Machine-learning estimates, not calculations

Formula, Symmetry, Case, Functional, Result
zinc telluride (ZnTe), No. 216, Sr_{Zn}-Zr_{Zn} associate, surrogate HSE06, "Eb (Sr_{Zn}^{×} + Zr_{Zn}^{×} -> (Sr_{Zn}-Zr_{Zn})^{×}, isolated defects minus complex) 0.09 eV"
alpha-quartz SiO2, -, C_{i}-O_{i} associate, surrogate HSE06, "Eb (C_{i}^{••} + O_{i}^{×} -> (C_{i}-O_{i})^{••}, isolated defects minus complex) 1.98 eV"
beta-Si3N4, -, Ca_{Si}-H_{i} associate, ML-estimated HSE06, "Eb (Ca_{Si}^{×} + H_{i}^{•} -> (Ca_{Si}-H_{i})^{•}, isolated defects minus complex) 1.26 eV"
hexagonal GaN, -, V_{N}-Li_{i} associate, ML-HSE06, "Eb (V_{N}^{•} + Li_{i}^{•} -> (V_{N}-Li_{i})^{••}, isolated defects minus complex) -0.19 eV"